Estimates for ideal, clean interfaces

tetragonal YSi$_2$(001) covered by MoC(11$\bar{2}$0); ML-r²SCAN+rVV10; separation work: 3.48 J/m^2
Ti$_3$AlN(100) covered by TiC(100); ML-r²SCAN+rVV10; separation work: 2.81 J/m^2
Nb$_2$O$_5$(100) covered by trigonal GeO$_2$(10$\bar{1}$0); ML-r²SCAN+rVV10; separation work: 2.76 J/m^2
NiPS$_3$(001) covered by K$_2$Te(111); ML-r²SCAN+rVV10; separation work: 0.35 J/m^2